Estimates, from a fitted model

Datasheet — O0.05Th0.95Be13
ML-estimated formation energy ........ -0.07 eV/at.